ML estimates for real and hypothetical materials (not simulated directly).

compound & space group & method & remark & result \\
\hline
BiTi$_4$S$_8$ & R$\bar{3}$m & ML-r²SCAN, quasi-harmonic to first order & - & direction-averaged linear expansion coefficient α$_L$(300 K) computed with the r2SCAN functional 15.5 ppm/K \\
β-Al$_{0.5}$Ga$_{1.5}$O$_3$/β-AlIn$_{0.5}$Ga$_{0.5}$O$_3$, strained to β-In$_{0.25}$Ga$_{1.75}$O$_3$ (010) & - & an ML model of a dielectric-dependent hybrid + SOC & this method failed a lab check & ΔE$_c$ (β-AlIn$_{0.5}$Ga$_{0.5}$O$_3$ relative to β-Al$_{0.5}$Ga$_{1.5}$O$_3$) -0.32 eV \\
AgCa3IrO6 & R-3c & ML-HSE06 & - & estimated electronic band gap 1.09 eV \\
a-Se$_{62}$S$_{33}$In$_5$ & - & ML-r²SCAN+rVV10 & a learned potential made the glass & modulus of elasticity in tension 12.0 GPa \\